Approximate values: calculated results with some random noise added.

Going by approximate HSE06 + SOC, the Φ_Bn shift for the selenium dopant occupying germanium site 3 in atomic plane 3, surrounded by 1 Ti, 1 Ge and 2 Si atoms, in sample 3 of the interface between Si₀.₅Ge₀.₅ and amorphous Ti₀.₆₂(Si,Ge)0.38 should be about -0.5 eV.
The table lists the approximate DFT-r2SCAN interface segregation energy with respect to a bulk-like site in In₀.₅Ga₀.₅P for N_As or N_P at the In₀.₅Ga₀.₅P/GaAs(001) interface (0.78×10¹⁴ per cm²) as -0.02 eV.
With exchange and correlation described by approximate r2SCAN+rVV10 with HSE06 band edges, the valence-band offset (AlGaN₂ minus ScAl₃N₄) for Pmc21 AlGaN2(100) [wurtzite (11-20)] on Cm ScAl3N4(010) [wurtzite (11-20)] is 0.56 eV.
With the approximate DFT-r2SCAN functional, the E_m (3D) for He migration by the interstitial mechanism in ZrN (Fm-3m, rock-salt) works out to 1.30 eV.
For a H–C defect pair (Hᵢ–C_Ge) in Ge-I (remark: at or just beyond a band edge in HSE06), we find the approximate DFT-r2SCAN (+/0) level relative to the valence band maximum to be -0.10 eV.
Method: approximate r2SCAN+rVV10; property: interfacial work of separation; structure: Im-3m W(111) on R-3 ZnTiO3(0001) (remark: this method failed a lab check: work of separation); value: 2.19 J m-2.
For C replacing Ge or Si at the interface between Si₀.₇₅Ge₀.₂₅ and the Si(001) substrate (1.69×10¹⁴ per cm²) (remark: the alloy is an ordered stand-in), approximate DFT-r2SCAN gives the energy difference ΔE (substitutional site in the 3rd Si atomic plane minus main interfacial site) as about 0.0 eV.
The entry for Cd in place of Al or Ga at the interface of AlN on GaN(0001) (2.85×10¹⁴ per cm²) records the approximate DFT-r2SCAN interface segregation energy with respect to a bulk-like site in AlN as -0.17 eV.
For a N–Al defect pair (N_O–Al_In) in bixbyite In₂O₃ (Ia3̄, No. 206) (remark: the host may rearrange around Al_In–N_O(+5); Al_In–N_O(+5) may not be converged), we find the approximate DFT-HSE06 complex binding energy for Al_In⁺ + N_O⁴⁺ -> (Al_In-N_O)⁵⁺ (isolated defects minus complex) to be about 0.71 eV.
The (2+/+) level relative to the valence band maximum for O vacancy in wurtzite BeO (P63mc), according to approximate PBE0, is 4.28 eV.
For Ti migration by the interstitial mechanism in HfZrO4 (Pc, ordered ferroelectric, charge +2, unpaired electrons: 2) (remark: r2SCAN's barrier changed by +0.37 eV from the smaller supercell to the larger, so it may not be converged in the cell's size; If the spin changes on the way, to 0 unpaired electrons, the barrier in r2SCAN could be as low as 2.49 eV; If the spin changes on the way, to 0 unpaired electrons, the barrier in HSE06 could be as low as 2.69 eV), the migration barrier E_m in the [1 0 0] direction at the approximate DFT-r2SCAN level of theory is about 3.23 eV.
Modelling 1L-MoS₂ supported on Ti₃C₂Cl₂ with approximate r2SCAN+rVV10, one finds that the energy per unit area to separate the interface into unrelaxed slabs is 0.16 J m-2.
Q: What is the approximate DFT-HSE06 conduction-band offset (In₀.₅Al₀.₅As minus In₀.₅Ga₀.₅As) for the interface of In0.5Al0.5As on In0.5Ga0.5As(001)? A: 0.60 eV.
Modelling a F–N defect pair (Fᵢ–N_O) in alpha-quartz SiO₂ (remark: N_O–F_i can rearrange into a lower defect; F_i(+1) can rearrange into a lower defect; F_i can rearrange into a lower defect) with approximate DFT-HSE06, one finds that the complex binding energy for p-type limit, E_F = E_v (isolated defects minus complex) is about 2.10 eV.
Approximate r2SCAN+rVV10 with HSE06 band edges predicts the valence-band offset (MoSeS minus SnSe) for SnSe/MoSeS bilayer (remark: this method failed a lab check: barrier for holes) to be -1.7 eV.
The approximate DFT-r2SCAN data give the upper-bound migration barrier for 3D percolation for the N–vacancy pair moving on the O sublattice in polar orthorhombic HfO₂ (1- charge state) (remark: The program warned of excitonic_instability at the lowest form or on the highest hop, so an electronic state may not be the lowest; At the highest saddle the closed shell isn't the lowest electronic state; If the spin changes on the way, to 2 unpaired electrons, the barrier in HSE06 could be as low as 3.03 eV) as 2.81 eV.
The p-SBH for a Fd3̄m LaNi₂(111)/P6₃/mmc WSe₂(0001) stack (remark: this method failed a lab check: a barrier's change between two metals on one substrate), according to approximate r2SCAN+rVV10 with HSE06 band edges, is about 1.22 eV.
